Surrogate-model predictions

surrogate HSE06 run on wurtzite GaN in P63mc, As on N's site next to Na on Ga's site (remark: shallow levels aren't counted) finished: E(+2/+1) - E_VBM = 0.74 eV
ML-estimated HSE06 run on hafnia (HfO2) in Pca21, hafnium-site potassium paired with oxygen-site tellurium (remark: shallow levels aren't counted) finished: E(+3/+1) - E_VBM = 1.45 eV
ML-predicted HSE06 run on zinc(II) oxide (ZnO), zinc-site lithium paired with an iron interstitial defect (remark: shallow levels aren't counted) finished: E(+2/+1) - E_VBM = 0.97 eV
estimated HSE06 run on rhombohedral perovskite LAO, aluminum-site niobium paired with lanthanum-site yttrium (remark: shallow levels aren't counted) finished: E(+1/0) - E_VBM = 4.38 eV
surrogate HSE06 run on argutite (germania), oxygen-site nitrogen paired with oxygen-site sulfur (remark: shallow levels aren't counted) finished: E(+1/0) - E_VBM = 1.81 eV
ML-HSE06 run on ordered Hf0.5Zr0.5O2 in Pc, hafnium-site strontium paired with hafnium-site titanium, an ordered alloy (remark: shallow levels aren't counted) finished: E(-2/-3) - E_VBM = 4.21 eV
ML-estimated HSE06 run on 3C-silicon carbide in F-43m, carbon-site aluminum paired with carbon-site tin (remark: shallow levels aren't counted) finished: E(0/-1) - E_VBM = 1.85 eV
estimated HSE06 run on ZnTe in F-43m, Ti on Zn's site next to interstitial vanadium (V, which isn't a vacancy) (remark: shallow levels aren't counted) finished: E(+2/+1) - E_VBM = 0.38 eV
estimated HSE06 run on 2H-molybdenum disulphide in P63/mmc, fluorine interstitial defect paired with a nickel interstitial defect (remark: shallow levels aren't counted) finished: E(0/-1) - E_VBM = 1.09 eV
ML-HSE06 run on silicon (Si), substitutional antimony paired with a chromium interstitial defect (remark: shallow levels aren't counted) finished: E(+2/+1) - E_VBM = 0.7 eV
ML-HSE06 run on α-quartz silicon dioxide, silicon-site zirconium paired with a nitrogen interstitial defect (remark: shallow levels aren't counted) finished: E(0/-1) - E_VBM = 3.77 eV
ML-estimated HSE06 run on magnesia (MgO), oxygen-site phosphorus paired with a carbon interstitial defect (remark: shallow levels aren't counted) finished: E(+4/+3) - E_VBM = 0.32 eV